Neural-network predictions for possibly hypothetical materials.

1. indium monoselenide (0001) (P-6m2)/zinc gallate (100) (Fd-3m) interface: ML-r2SCAN+rVV10 with HSE06 band edges valence band offset Ev(film) − Ev(substrate) 3.0 eV
2. Sc₄C₃(100) (I-43d)/tantalum(V) nitride (110) (Cmcm) interface: ML-r2SCAN+rVV10 with HSE06 band edges valence band offset Ev(film) − Ev(substrate) 2.0 eV
3. zinc telluride (100) (F-43m)/dicalcium stannide (001) (Pnma) interface: ML-r2SCAN+rVV10 with HSE06 band edges valence band offset Ev(film) − Ev(substrate) -1.2 eV
4. Ba₂HfS₄(001) (I4/mmm)/gadolinium scandate (110) (Pnma) interface, lattice match 4: ML-r2SCAN+rVV10 with HSE06 band edges (remark: 4f levels left out) valence band offset Ev(film) − Ev(substrate) 1.2 eV
5. Mg₂NF(001) (I4₁/amd)/Ba₂ZnN₂(110) (I4/mmm) interface: ML-r2SCAN+rVV10 with HSE06 band edges valence band offset Ev(film) − Ev(substrate) -0.7 eV
6. potassium chloride (100) (Fm-3m)/GST124(0001) (R-3m) interface, lattice match 2: ML-r2SCAN+rVV10 with HSE06 band edges valence band offset Ev(film) − Ev(substrate) -2.7 eV
7. arsenic triselenide (010) (P2₁/c)/strontium stannate (010) (Pnma) interface: ML-r2SCAN+rVV10 with HSE06 band edges valence band offset Ev(film) − Ev(substrate) 1.2 eV
8. germanium dioxide (110) (P4₂/mnm)/Ba₂BiSbO₆(01-12) (R-3) interface: ML-r2SCAN+rVV10 with HSE06 band edges valence band offset Ev(film) − Ev(substrate) -2.7 eV
9. yttrium chromite (100) (Pnma)/lanthanum aluminate (110) (Pm-3m) interface: ML-r2SCAN+rVV10 with HSE06 band edges valence band offset Ev(film) − Ev(substrate) 0.8 eV
10. Pmc21 ScAlN2(110) [wurtzite (10-10)] on Pm-3m PbTiO3(110), fit 2: ML-r2SCAN+rVV10 with HSE06 band edges valence band offset Ev(film) − Ev(substrate) 0.9 eV
11. calcium titanate (010) (Pnma)/bismuth vanadate (110) (C2/c) interface: ML-r2SCAN+rVV10 with HSE06 band edges valence band offset Ev(film) − Ev(substrate) -0.4 eV
12. P63/m Ba4Ta2O9(10-10) on Fd-3m Si(110), fit 4: ML-r2SCAN+rVV10 with HSE06 band edges valence band offset Ev(film) − Ev(substrate) -2.0 eV
13. ScAuSn(100) (F-43m)/barium orthogermanate (101) (Pnma) interface: ML-r2SCAN+rVV10 with HSE06 band edges valence band offset Ev(film) − Ev(substrate) 4.3 eV
14. Fm-3m NaF(100) on P63mc PbI2(0001) [4H polytype]: ML-r2SCAN+rVV10 with HSE06 band edges valence band offset Ev(film) − Ev(substrate) -2.0 eV
15. bismuth oxybromide (001) (P4/nmm)/Cu₂MgSiSe₄(010) (Pmn2₁) interface: ML-r2SCAN+rVV10 with HSE06 band edges valence band offset Ev(film) − Ev(substrate) -2.1 eV
16. lead titanate (110) (Pm-3m)/barium hydride iodide (001) (P4/nmm) interface: ML-r2SCAN+rVV10 with HSE06 band edges valence band offset Ev(film) − Ev(substrate) -0.5 eV